Approximate values: calculated results with some random noise added.

The interfacial cleavage energy that approximate r2SCAN+rVV10 assigns to the TiAl-terminated Ti3AlC (001) (antiperovskite structure)/CoAl (110) interface (remark: this method failed its lab check) is about 3.41 J m-2.
For the interfacial cleavage energy of the ScB2 (10−11) (aluminium diboride structure)/Fe (110) interface, approximate r2SCAN+rVV10 yields 3.90 J m-2.
The approximate r2SCAN+rVV10 functional places the work of separation (WoS) for Im-3m Mo (100) deposited on Ia-3 In2O3 (100) (remark: this method failed a lab check: work of separation) at about 3.31 J m-2.
For Pnma Co2Si (001) deposited on C2/m Hf2Te (100), we find the approximate r2SCAN+rVV10 work of separation (WoS) to be about 2.81 J m-2.
For the TiO2 (110) (rutile structure)/Rh (111) interface (remark: this method failed a lab check: a work of adhesion's change between two substrates), the interfacial cleavage energy at the approximate r2SCAN+rVV10 level of theory is about 1.68 J m-2.
We consider P4/mmm NbIr (101) deposited on Fm-3m YSe (100), for which the approximate r2SCAN+rVV10 work of separation (WoS) is 1.94 J m-2.
For the work of separation (WoS) for Pmc21 ScAlN2 (100) [wurtzite (11-20)] deposited on I-42d ZnSnSb2 (110), the approximate r2SCAN+rVV10 value is 1.3 J m-2.
Here the work of separation (WoS) for F-43m ZnSe(100) on Pnma LaYO3(100) is given by approximate r2SCAN+rVV10 as about 1.2 J m-2.
The predicted work of separation (WoS) for Fm-3m VN (100) deposited on I41/amd CaCrO4 (101) (remark: this method failed a lab check: work of separation), using approximate r2SCAN+rVV10, is about 1.2 J m-2.
Approximate r2SCAN+rVV10 puts the work of separation (WoS) for Pm-3m YbIn (110) deposited on Fd-3m C (110) (remark: this method failed a lab check: work of separation) at 3.54 J m-2.
